Source of all values: a machine-learned model estimating the named method's output, not calculations or measurements. Some random noise has been added.

In the estimated r²SCAN description of vanadium at an interstitial site at the interface of Si(001) with an overlayer of ZrGe (remark: an idealized interface), the segregation energy (minimum dopant energy over interface sites minus its energy within the semiconductor) is about -2.4 eV.
Here the interface segregation energy (lowest-energy interface site minus semiconductor bulk site) for interstitial titanium located at the Ge(110)/C49-TiSi2 boundary (remark: an idealized interface) is given by estimated r²SCAN as -3.2 eV.
When an interface between Y and Si(111) containing one bismuth atom in place of a host Si atom (remark: an idealized interface) is treated with estimated r²SCAN, the interface segregation energy is -2.3 eV.
For Cr3Si on Si(110) with an interstitial scandium atom at the interface (remark: an idealized interface), the estimated r²SCAN dopant segregation energy is about -2.7 eV.
For the carbon interstitial where LuSi meets SiGe(001) (remark: an idealized interface), we find the estimated r²SCAN segregation energy (energy change on moving the dopant from inside the semiconductor to its most stable interface site) to be -2.5 eV.
Using estimated r²SCAN, we find that the segregation energy (minimum dopant energy over interface sites minus its energy within the semiconductor) for an interstitial palladium atom at the interface of W5Si3 on Si(111) (remark: an idealized interface) is -1.9 eV.
The estimated r²SCAN segregation energy per atom (most stable interface position minus a position inside the semiconductor) for an interstitial palladium atom in the interfacial region of Sb/Si(001) (remark: an idealized interface) is -1.2 eV.
Estimated segregation energy (energy change on moving the dopant from inside the semiconductor to its most stable interface site) for a single copper interstitial at the interface of TiPt8 on Si(110) (remark: an idealized interface) (estimated r²SCAN): -1.1 eV.
Estimated interfacial dopant segregation energy for a substitutional arsenic atom located at the Ge(110)/Ni3Si boundary (remark: an idealized interface) (estimated r²SCAN): -1.3 eV.
Estimated r²SCAN puts the dopant segregation energy for the vanadium interstitial at the interface of Nb2Se3 on Si(110) (remark: an idealized interface) at about -1.7 eV.
In estimated r²SCAN, the segregation energy (minimum dopant energy over interface sites minus its energy within the semiconductor) associated with the N_i defect at the junction of ScGa3 and Si(110) (remark: an idealized interface) is about -2.6 eV.
The value we adopt for the estimated r²SCAN segregation energy (best interface site versus semiconductor bulk, negative values favour pile-up) of one arsenic atom in place of a host Si atom where TiGe2 (C54) meets SiGe(001) (remark: an idealized interface) is about -0.8 eV.
According to estimated r²SCAN, the segregation energy per dopant atom for a substitutional boron atom at the buried interface of Sb-covered Ge(110) (remark: an idealized interface) equals about -0.6 eV.
In the case of carbon at an interstitial site at the YGe/Si(001) interface (remark: an idealized interface), the segregation energy from estimated r²SCAN is -2.5 eV.
The estimated r²SCAN functional places the segregation energy (final minus initial energy as the dopant leaves the semiconductor interior for the best interface site) for the Hf_i defect at the junction of Ti (hcp) and SiGe(001) (remark: an idealized interface) at -3.9 eV.
